These calculated values have been blurred a little, so none is exact

4H-silicon carbide [#186], Si vacancy complexed with Mg at the Si position (V_Si–Mg_Si) / approximate hybrid DFT (HSE06) (remark: Mg_Si–v_Si(+2) can rearrange into a lower defect; Mg_Si–v_Si can rearrange into a lower defect; at or just beyond a band edge in HSE06) / transition level above valence band (+2/+1) -0.03 eV
monoclinic hafnium oxide [#14], native O interstitial complexed with Sn at the Hf position (O_i–Sn_Hf) / approximate hybrid DFT (HSE06) / binding energy (positive if they attract) (Sn_Hf(0) + O_i(+1) → Sn_Hf–O_i(+1)) 0.51 eV